Values estimated by a neural network for real and hypothetical materials

Ba2 Cu1 In1 S4 (P21/c, No. 14) | ML-r2SCAN | hole mass: 2.29 m_e
Ag1 Br2 Cu1 P8 S6 (P-1, No. 2) | ML-r²SCAN+rVV10 | hole mass: 3.16 m_e
Hf2 K2 O5 (C2/m, No. 12) | ML-r2SCAN | hole mass: 3.4 m_e
As2 Sc1 Se6 Tl3 (C2/m, No. 12) | ML-r²SCAN+rVV10 | hole mass: 0.34 m_e
Ge1 Ni1 O3 (Pbca, No. 61) | ML-r²SCAN+U+rVV10 | hole mass: 6.8 m_e
F2 Mn1 O6 S2 (P-1, No. 2) | ML-r²SCAN+rVV10 | hole mass: 9.9 m_e
In1 K1 S4 Si1 (Pmm2, No. 25) | ML-r²SCAN+rVV10 | hole mass: 1.56 m_e
Al9 B1 Be1 O18 Zr1 (P63/m, No. 176) | ML-r2SCAN | hole mass: 6.2 m_e
Lu1 O8 P2 Y1 (I-4m2, No. 119) | ML-r2SCAN | hole mass: 3.18 m_e
O3 Rb3 S1 V1 (P21/m, No. 11) | ML-r2SCAN | hole mass: 11.7 m_e
Cd5 Hg8 Mg4 Te17 (C2, No. 5) | ML-r²SCAN+rVV10 | hole mass: 0.67 m_e
At1 Li1 Ni2 O6 (R3, No. 146) | ML-r²SCAN+U | hole mass: 8.3 m_e
Hf1 Mn2 O6 Zr1 (R3, No. 146), carriers: holes | ML-HSE06 with spin-orbit coupling where it matters, averaged at 300 K | mean hole mass in HSE06: 6.0 mₑ
F1 O4 Tl1 W1 (C2/m, No. 12) | ML-r2SCAN | hole mass: 4.0 m_e
Br1 H4 K5 (R-3m, No. 166) | ML-r²SCAN+rVV10 | hole mass: 4.3 m_e
C14H4N4F6 (P-1, No. 2) | ML-r²SCAN+rVV10 | hole mass: 4.3 m_e
Tl3OsF7 (Cm) | ML-r²SCAN+rVV10 | hole mass: 9.1 m_e
F5 Mg2 Na1 O2 Sr2 (I4/mmm, No. 139) | ML-r²SCAN+rVV10 | hole mass: 1.70 m_e
Fr2 Mn1 O8 Zr3 (Pm, No. 6) | ML-r²SCAN+U | hole mass: 14.8 m_e
Br1 Ni1 O4 Sc1 (Cmcm, No. 63) | ML-r²SCAN+U | hole mass: 1.61 m_e
Bi1 F1 O4 S1 (C2/m, No. 12) | ML-r2SCAN | hole mass: 1.79 m_e
Cr1 Fe1 O8 Te1 V1 (C2, No. 5) | ML-r²SCAN+U | hole mass: 8.0 m_e
Cd1 Hf2 K2 S6 (C2/m, No. 12) | ML-r²SCAN+rVV10 | hole mass: 0.87 m_e
Ag2TeO3 (C2/m) | ML-r2SCAN | hole mass: 2.55 m_e